KPt2In2 in I4/mmm, Pt migration by the interstitial mechanism, path: the easiest; ML-r2SCAN on a learned potential's paths; E_mig 0.86 eV
MoAl₂O₆ in P1, (001) surface; ML-r2SCAN; valence band maximum below the vacuum level 8.05 eV
zinc telluride (110) covered by zirconium disilicide; ML-r2SCAN; areal energy density of the interface 0.57 J m⁻²
Pt₂Pd₃Fe₄ in C2/m, (001) surface; ML-r2SCAN; surface energy 1.82 J m⁻²
Ti₃Hf deposited on a-HfSiO₄; ML-r2SCAN (remark: a learned potential made the glass; this method failed a lab check); effective work function (EWF) 3.94 eV
AuF₄ in C2/c, at 300 K; ML-r2SCAN+U+rVV10; phonon thermal conductivity of the isotopically pure crystal 2.06 W/mK
Ag₄In₈MgY₃Sr₄ in R3m; ML-r2SCAN; bare plasma frequency ω_pl 2.63 eV
Ga₂La₄O₉ cuspidine, (001) surface; ML-r2SCAN; valence band maximum below the vacuum level 5.07 eV
sodium bifluoride (112̄0)/tin selenide (100) [Pnma] interface; ML-r2SCAN+rVV10 with HSE06 band edges; VBO (film relative to the substrate) -5.40 eV
zinc oxide (0001̄) covered by Er₅Ga₃; ML-r2SCAN with HSE06 band edges (remark: this method failed a lab check; 4f levels left out); n-type Schottky barrier -0.26 eV
amorphous Si₄₀Sb₁₉Te₄₁; ML-r2SCAN with HSE06's shift (remark: a learned potential made the glass; this method failed a lab check); predicted Tauc-plot optical bandgap 0.78 eV
Ag3Sb on Ge(111); ML-r2SCAN with HSE06 band edges (remark: this method failed a lab check); n-type Schottky barrier 0.64 eV